Estimates for ideal, clean interfaces

Q: What does surrogate r2SCAN+rVV10 give for I4/m Nb₄N₅(100) covered by P4/mmm MnGa(001)?
A: The interfacial work of separation is 2.95 J/m2.

Q: What does surrogate r2SCAN+rVV10 give for Pm3̄m YAg(100) covered by Pm3̄n Nb₃Pt(110)?
A: The interfacial work of separation is 3.98 J/m2.

Q: What does surrogate r2SCAN+rVV10 give for P6₂22 CrSi₂(101̄0) covered by Fm3̄m KCl(110)?
A: The interfacial work of separation is 1.09 J/m2.

Task: estimate the surrogate r2SCAN+rVV10 result for I4/mmm Ba₂ZrO₄(001) covered by Cmcm CaPtO₃(110).
Answer: interfacial work of separation 1.08 J/m2

Q: What does surrogate r2SCAN+rVV10 give for R-3m Bi4Se3(0001) on P63/mmc Ti3Al(0001)?
A: The interfacial work of separation is 2.65 J/m2.

Task: estimate the surrogate r2SCAN+rVV10 result for P3̄m1 AgScSe₂(101̄2) covered by I4/m Zr₅Te₄(110) (remark: this method failed a lab check: work of separation).
Answer: interfacial work of separation 0.81 J/m2

Q: What does surrogate r2SCAN+rVV10 give for Fm-3m Co2FeAl(110) on F-43m VFeSb(100) (remark: this method failed a lab check: work of separation)?
A: The interfacial work of separation is 2.81 J/m2.

Q: What does surrogate r2SCAN+rVV10 give for Pnnm RuP₂(101) covered by Fd3̄m Fe₃O₄(100) (remark: this method failed a lab check: work of separation)?
A: The interfacial work of separation is 1.93 J/m2.

Q: What does surrogate r2SCAN+rVV10 give for Cmcm Gd₃NbO₇(111) covered by P4/mbm Hf₃Si₂(100) (remark: this method failed a lab check: work of separation)?
A: The interfacial work of separation is 2.5 J/m2.

Task: estimate the surrogate r2SCAN+rVV10 result for I4/mmm Pt2Si(100) on P42/mnm TiO2(100) (remark: this method failed a lab check: work of separation).
Answer: interfacial work of separation 0.73 J/m2

Task: estimate the surrogate r2SCAN+rVV10 result for Pt₃Sn(111)/SrO(001) (remark: this method failed a lab check: a work of adhesion's change between two substrates).
Answer: interfacial work of separation 1.05 J/m2

Q: What does surrogate r2SCAN+rVV10 give for Fd3̄m Gd₂Sn₂O₇(110) covered by Pn3̄m Cu₂O(110)?
A: The interfacial work of separation is 1.32 J/m2.

Task: estimate the surrogate r2SCAN+rVV10 result for La(001)/HfSi₂(111) (remark: this method has passed no lab check, and failed one on pairs that react).
Answer: interfacial work of separation 2.91 J/m2

Task: estimate the surrogate r2SCAN+rVV10 result for Pn3̄m SiC₂N₄(111) covered by P4/mmm MnPt(101) (remark: this method failed a lab check: work of separation).
Answer: interfacial work of separation 1.17 J/m2

Task: estimate the surrogate r2SCAN+rVV10 result for P4̄m2 Ga₂AsP(001) [zincblende (100)] covered by Pm3̄m LaMg(100) (remark: this method failed a lab check: work of separation).
Answer: interfacial work of separation 2.53 J/m2

Task: estimate the surrogate r2SCAN+rVV10 result for Fm3̄m ThGe(100) covered by Pnma Nb₂C(201).
Answer: interfacial work of separation 2.99 J/m2

Q: What does surrogate r2SCAN+rVV10 give for Pd(001)/CoSi(001) (remark: this method has passed no lab check, and failed one on pairs that react)?
A: The interfacial work of separation is 3.87 J/m2.

Task: estimate the surrogate r2SCAN+rVV10 result for Pnma LaScO₃(100) covered by I4/mcm CuAl₂(101) (remark: this method failed a lab check: work of separation).
Answer: interfacial work of separation 1.44 J/m2

Task: estimate the surrogate r2SCAN+rVV10 result for Re(0001) on ReB2(11−20) (rhenium diboride structure) (remark: this method has passed no lab check, and failed one on pairs that react).
Answer: interfacial work of separation 5.48 J/m2

Task: estimate the surrogate r2SCAN+rVV10 result for Pm3̄m ScPt₃(100) covered by P6̄m2 WN(0001).
Answer: interfacial work of separation 5.38 J/m2

Task: estimate the surrogate r2SCAN+rVV10 result for Pnma Ni₂Si(001) covered by Fm3̄m Ni(100).
Answer: interfacial work of separation 4.74 J/m2

Task: estimate the surrogate r2SCAN+rVV10 result for I4̄2d MgSiAs₂(001) covered by Im3̄m Ta(100) (remark: this method failed a lab check: work of separation).
Answer: interfacial work of separation 3.26 J/m2

Task: estimate the surrogate r2SCAN+rVV10 result for F4̄3m BN(111)B covered by Pnma BaI₂(001).
Answer: interfacial work of separation 0.8 J/m2

Task: estimate the surrogate r2SCAN+rVV10 result for I4/mmm Bi₂O₂Te(103) covered by Pm3̄m Ni₃Si(110) (remark: this method failed a lab check: work of separation).
Answer: interfacial work of separation 2.11 J/m2

Task: estimate the surrogate r2SCAN+rVV10 result for P6/mmm NbB₂(0001) covered by Pm3̄m YbIn(111).
Answer: interfacial work of separation 3.19 J/m2

Task: estimate the surrogate r2SCAN+rVV10 result for P4/mbm Hf₃Ge₂(100) covered by Fm3̄m LaTe(100).
Answer: interfacial work of separation 1.46 J/m2

Task: estimate the surrogate r2SCAN+rVV10 result for Fm3̄m Ag(110) covered by P6₃/mmc V₂GaC(101̄0).
Answer: interfacial work of separation 1.73 J/m2

Task: estimate the surrogate r2SCAN+rVV10 result for Pnma IrGe(011) covered by Pm3̄m ScRh₃(100).
Answer: interfacial work of separation 3.55 J/m2

Task: estimate the surrogate r2SCAN+rVV10 result for Pbcn FeAl₃Si₂(110) covered by Fm3̄m InTe(110).
Answer: interfacial work of separation 1.21 J/m2

Q: What does surrogate r2SCAN+rVV10 give for Pm3̄m TlBr(110) covered by Pm3̄m ScPt₃(111) (remark: this method failed a lab check: work of separation)?
A: The interfacial work of separation is 1.13 J/m2.

Task: estimate the surrogate r2SCAN+rVV10 result for Im-3m Mo(111) on P6/mmm HfB2(10-11).
Answer: interfacial work of separation 3.87 J/m2

Q: What does surrogate r2SCAN+rVV10 give for I4̄2d CuAlS₂(101) covered by I4/mmm VNi₃(112) (remark: this method failed a lab check: work of separation)?
A: The interfacial work of separation is 1.98 J/m2.